## SrBGaSiO6 (P21/c)
ML-DFT (r2SCAN) results
bulk modulus: 118 GPa